Machine-learning estimates, not calculations

ML-HSE06 run on HfO2 in Pca21, nearest-neighbor pair of Sc replacing a Hf atom and Fe substituting for Hf (remark: shallow levels aren't counted) finished: position of the +1/0 level above the VBM = 0.73 eV
ML-r2SCAN run on SiC in P63mc, vacancy-mediated H_Si (V_Si partner) with charge -2, 4H finished: migration energy = 4.53 eV